Estimates, from a fitted model

# ML-estimated characteristic Debye temperature [K]; ML-estimated linear thermal expansion coefficient [10⁻⁶/K]; ML-estimated formation enthalpy [eV/atom]; ML-estimated highest phonon frequency [cm⁻¹]; ML-estimated volume per atom [Å^3]
Cd0.96Hg0.04Te 158, 4.9, -0.49, 151, 33.3
NaSi2P2 399, 12.4, -0.43, 546, 21.0
BaGaC 275, 12.3, -0.22, 813, 23.2
Co0.7Rh0.3Sb2 323, 10.6, -0.23, 265, 20.5
Ba0.42Ni4Sb6.31Sn5.69 271, 13.1, -0.28, 209, 22.8
MnPdSi 343, 13.2, -0.51, 356, 14.27
Lu0.9Fe5.82Mn0.18Al6 484, 11.6, -0.34, 418, 13.90
GdNi2Pt2 266, 9.9, -0.60, 258, 15.93
Sr16H11I 217, 25.8, -0.45, 662, 27.8
BaCu2SnS2O2 (P3221, trigonal) 287, 11.7, -1.4, 595, 18.92
Sr3Te6Bi2 177, 17.2, -1.1, 141, 35.3
Sm(Sb3Ru)4 262, 10.5, -0.35, 238, 23.3
Ir2Pd4O 275, 8.9, -0.13, 360, 13.76
Sr6Ca3Al2Zn6As12 288, 14.3, -1.0, 317, 24.0
SrGe3O7 421, 6.9, -2.3, 938, 12.62
LaPdMg2 227, 16.3, -0.54, 246, 23.3
NiSeTe (P-3m1, trigonal) 229, 13.5, -0.27, 253, 20.1
Mg3PNi2 441, 15.2, -0.45, 380, 15.33
HfAsSe 311, 10.3, -1.2, 241, 19.76
BaSnP 219, 14.2, -0.9, 294, 31.3
Ba9In2Cu6As12 233, 14.9, -0.9, 219, 26.9
Mo5P1.51In1.49 340, 7.7, -0.19, 418, 15.78
Sm11Sn9Pd4 244, 13.5, -0.9, 183, 25.8
TiSb2O7 535, 5.1, -2.0, 893, 11.96
Ti6Ge16Rh7 361, 11.5, -0.59, 308, 15.58
PrBiTeSeO 187, 15.3, -1.6, 394, 25.5
CeFe2Si2 398, 11.4, -0.60, 408, 16.06
gallane 257, 27.1, 0.17, 2539, 13.24
La5Ni3 155, 14.4, -0.28, 163, 26.6
HfCo2In 336, 10.9, -0.40, 218, 14.99
TlTe2 128, 19.9, -0.16, 144, 33.4
Nb0.8Al0.2 298, 8.1, -0.16, 309, 17.62